Estimated by a model fitted to DFT

Calculations on a MoSi2(110) [I4/mmm]/Bi4O7(010) [P-1] stack with surrogate r2SCAN+rVV10 (remark: this method failed a lab check: work of separation) yield a work of separation of 1.1 J/m².